YCu2 on O-terminated diamond(001) / ML-r2SCAN with HSE06 band edges (remark: this method failed a lab check) / electron barrier 4.2 eV
NbB–BP(001) interface / ML-r2SCAN with HSE06 band edges (remark: this method failed a lab check) / electron barrier 1.2 eV
NbB2 on AlGaN2(000-1) / ML-r2SCAN with HSE06 band edges (remark: this method failed a lab check) / electron barrier 1.9 eV
ScCo2 on Si(001) / ML-r2SCAN with HSE06 band edges (remark: this method failed a lab check) / electron barrier 0.3 eV
Ni2B–CdSe(000-1) interface / ML-r2SCAN with HSE06 band edges (remark: this method failed a lab check) / electron barrier 0.1 eV
RuGa–AlGaSb2(110) interface / ML-r2SCAN with HSE06 band edges (remark: this method failed a lab check) / electron barrier 0.5 eV
Ta2Ni–ZnSe(001) interface / ML-r2SCAN with HSE06 band edges (remark: this method failed a lab check) / electron barrier 1.3 eV
Au2Pb on SiGe(001) / ML-r2SCAN with HSE06 band edges (remark: this method failed a lab check) / electron barrier 0.8 eV
ScAu–4H-SiC(000-1) interface / ML-r2SCAN with HSE06 band edges (remark: this method failed a lab check) / electron barrier 1.5 eV
AuSn–AlN(10-10) interface / ML-r2SCAN with HSE06 band edges (remark: this method failed a lab check) / electron barrier 2.7 eV
ZrGe–GaN(10-10) interface / ML-r2SCAN with HSE06 band edges (remark: this method failed a lab check) / electron barrier 0.8 eV
CaAg–AlN(10-10) interface / ML-r2SCAN with HSE06 band edges (remark: this method failed a lab check) / electron barrier 2.6 eV